interface of PbHfxSn1−xO3 (x = 0.25) with SrZrxSn1−xO3 (x = 0.25), pseudomorphic on SrTiO3(001) / an ML model of a dielectric-dependent hybrid + spin-orbit coupling (remark: this method failed a lab check) / electron barrier from PbHf0.25Sn0.75O3 into SrZr0.25Sn0.75O3 1.17 eV